{"formula": "BiIn4Te3(1 0 1) slab", "sg": "I4/mmm", "xc": "ML-r2SCAN+rVV10", "work function φ [eV]": 4.41}
{"formula": "ordered Sr3Sb1.5P0.5", "sg": "P312", "xc": "ML-r2SCAN+rVV10", "B_0 [GPa]": 31.3}
{"formula": "BeSnAsSb", "sg": "Cc", "xc": "ML-HSE06", "optical permittivity ε_opt": 12.6}
{"formula": "Sr3YIn20", "sg": "C2/c", "xc": "ML-r²SCAN", "formation energy [eV/atom]": -0.30}